Estimated by a model fitted to DFT

1. TmTl (110) on a CaAg (001) substrate: ML-predicted r²SCAN+rVV10 ideal work of separation (W_sep) 1.6 J/m²
2. trigonal Si₃N₄ (10-10) on a RbCl (110) substrate: ML-predicted r²SCAN+rVV10 ideal work of separation (W_sep) 1.1 J/m²
3. PrPt₂ (110) on a K₂Te (110) substrate: ML-predicted r²SCAN+rVV10 (remark: this method failed a lab check: work of separation) ideal work of separation (W_sep) 1 J/m²
4. Cu(111) on Y2SiO5(001) (X2 oxyorthosilicate structure): ML-predicted r²SCAN+rVV10 (remark: this method failed a lab check: a work of adhesion's change between two substrates) separation work 0.9 J/m²
5. Fd-3m LaRh2(111) on Fd-3m YPt2(111): ML-predicted r²SCAN+rVV10 ideal work of separation (W_sep) 3.9 J/m²
6. Li (110) on a K₂SnCl₆ (110) substrate: ML-predicted r²SCAN+rVV10 (remark: this method failed a lab check: work of separation) ideal work of separation (W_sep) 2.1 J/m²
7. Rh (111) on a Pd₂B (010) substrate: ML-predicted r²SCAN+rVV10 ideal work of separation (W_sep) 3.7 J/m²
8. CuGaS₂ (110) on an InGaAs₂ (100) [zincblende (110)] substrate: ML-predicted r²SCAN+rVV10 ideal work of separation (W_sep) 0.5 J/m²
9. Pm-3m SrTl(111) on Pnma GeS(100): ML-predicted r²SCAN+rVV10 (remark: this method failed a lab check: work of separation) ideal work of separation (W_sep) 0.9 J/m²
10. TiC (100) on a SrNiF₆ (10-10) substrate: ML-predicted r²SCAN+rVV10 (remark: this method failed a lab check: work of separation) ideal work of separation (W_sep) 1.6 J/m²
11. Ir₃Si₄ (100) on a Sr₃As₄ (010) substrate: ML-predicted r²SCAN+rVV10 (remark: this method failed a lab check: work of separation) ideal work of separation (W_sep) 1.4 J/m²
12. Fm-3m Th(100) on Pm-3n Nb3Ge(100): ML-predicted r²SCAN+rVV10 ideal work of separation (W_sep) 3.2 J/m²
13. TiN(001) on B-ended HfB2(0001) (aluminium diboride structure): ML-predicted r²SCAN+rVV10 (remark: this method has passed no lab check, and failed one on pairs that react) separation work 2.5 J/m²
14. Cmcm Ca3VN3(100) on Fm-3m PrN(100): ML-predicted r²SCAN+rVV10 ideal work of separation (W_sep) 1.1 J/m²
15. NbP (103) on a Sr₂NBr (0001) substrate: ML-predicted r²SCAN+rVV10 (remark: this method failed a lab check: work of separation) ideal work of separation (W_sep) 0.4 J/m²
16. AlInAs₂ (100) [zincblende (110)] on a CsF (100) substrate: ML-predicted r²SCAN+rVV10 ideal work of separation (W_sep) 0.3 J/m²